Formula; Method; Specific mass [g cm⁻³]
glassy Ta–Si–Mg–O–N (16.2 at.% Ta, 11.1 at.% Si, 6.4 at.% Mg, 60.3 at.% O and 6 at.% N); an ML model of a learned potential; 5.21